Machine-learning estimates, not calculations

niobium(110) coating on hafnium carbide (001)
functional: estimated r2SCAN+rVV10
remark: this method has passed no lab check, and failed one on pairs that react
W_sep: 3.3 J/m²

Fm-3m GdSb(100) on Fm-3m Cu(111)
functional: estimated r2SCAN+rVV10
W_sep: 1.9 J/m²

cubic scandium trialuminide (100)/hexagonal rhodium monotelluride (10-10) interface
functional: estimated r2SCAN+rVV10
W_sep: 1.9 J/m²

orthorhombic dimolybdenum carbide (111)/cubic indium antimonide (110) interface
functional: estimated r2SCAN+rVV10
remark: this method failed a lab check: work of separation
W_sep: 2.2 J/m²

Fm-3m ThN(100) on Pnma SrNbO3(010)
functional: estimated r2SCAN+rVV10
W_sep: 2.3 J/m²

tetragonal indium(101)/cubic LaMg(110) interface
functional: estimated r2SCAN+rVV10
W_sep: 1.8 J/m²

hexagonal titanium diboride (0001)/cubic titanium carbide (100) interface
functional: estimated r2SCAN+rVV10
W_sep: 4.8 J/m²

Pm-3m TiRe(110) on P42/mnm RuO2(110)
functional: estimated r2SCAN+rVV10
W_sep: 4.6 J/m²

hexagonal titanium(10-10)/orthorhombic titanium monosilicide (001) interface
functional: estimated r2SCAN+rVV10
W_sep: 4 J/m²

Immm LiC(101) on P-4m2 Si3Ge(110) [diamond structure (100)]
functional: estimated r2SCAN+rVV10
W_sep: 0.5 J/m²

hexagonal dysprosium(0001)/hexagonal Nb2AlC(0001) interface
functional: estimated r2SCAN+rVV10
W_sep: 3.5 J/m²

orthorhombic platinum digermanide (110)/cubic TbHg(110) interface
functional: estimated r2SCAN+rVV10
W_sep: 2.1 J/m²

cubic silver oxide (110)/cubic MgSe2(110) interface
functional: estimated r2SCAN+rVV10
W_sep: 1.7 J/m²

hexagonal copper(II) sulfide (0001)/hexagonal YGa2(0001) interface
functional: estimated r2SCAN+rVV10
W_sep: 4.3 J/m²

I4/mmm ZrAl3(001) on F-43m CuI(100)
functional: estimated r2SCAN+rVV10
remark: this method failed a lab check: work of separation
W_sep: 0.9 J/m²

cubic SrTl(100)/tetragonal indium(110) interface
functional: estimated r2SCAN+rVV10
W_sep: 1.4 J/m²

monoclinic Pd5B2(100)/orthorhombic bismuth tantalate (010) interface
functional: estimated r2SCAN+rVV10
remark: this method failed a lab check: work of separation
W_sep: 1.4 J/m²

rhombohedral thallium bismuth sulfide (10-14)/cubic hafnium oxide (110) interface
functional: estimated r2SCAN+rVV10
W_sep: 0.8 J/m²

Pm-3m VRh3(100) on Pm-3m Mg3NF3(100)
functional: estimated r2SCAN+rVV10
remark: this method failed a lab check: work of separation
W_sep: 1.8 J/m²

Pm-3m ZrRh3(100) on P63/mmc BN(0001)
functional: estimated r2SCAN+rVV10
remark: this method failed a lab check: work of separation
W_sep: 0.9 J/m²

tetragonal Y2BiO2(001)/orthorhombic strontium stannate (010) interface
functional: estimated r2SCAN+rVV10
remark: this method failed a lab check: work of separation
W_sep: 3.3 J/m²

hexagonal titanium(0001)/hexagonal titanium aluminum carbide 312 (0001) interface
functional: estimated r2SCAN+rVV10
W_sep: 4.4 J/m²

Rh(001) on CoSi2(110) (fluorite structure)
functional: estimated r2SCAN+rVV10
remark: this method has passed no lab check, and failed one on pairs that react
W_sep: 4.7 J/m²

cubic aluminum(100)/tetragonal ditantalum silicide (112) interface
functional: estimated r2SCAN+rVV10
W_sep: 3.3 J/m²

cubic TiTc(111)/cubic thorium mononitride (100) interface
functional: estimated r2SCAN+rVV10
W_sep: 3.4 J/m²

hexagonal Sc5Ge3(10-10)/rhombohedral calcium cyanamide (11-20) interface
functional: estimated r2SCAN+rVV10
remark: this method failed a lab check: work of separation
W_sep: 1.2 J/m²

hexagonal Mo2GaC(0001)/tetragonal copper indium sulfide (101) interface
functional: estimated r2SCAN+rVV10
remark: this method failed a lab check: work of separation
W_sep: 2.9 J/m²

P4/mcc TaTe4(100) on P41212 Ti5Si4(101)
functional: estimated r2SCAN+rVV10
W_sep: 1.7 J/m²

Im-3m Li(111) on Fm-3m ThSe(100)
functional: estimated r2SCAN+rVV10
W_sep: 0.8 J/m²

orthorhombic BaPd(111)/cubic molybdenum(100) interface
functional: estimated r2SCAN+rVV10
W_sep: 2.5 J/m²

orthorhombic nickel diantimonide (010)/tetragonal copper cadmium tin sulfide (001) interface
functional: estimated r2SCAN+rVV10
remark: this method failed a lab check: work of separation
W_sep: 0.6 J/m²

gold(001) coating on antimony trioxide (100)
functional: estimated r2SCAN+rVV10
remark: this method failed a lab check: a work of adhesion's change between two substrates
W_sep: 0.6 J/m²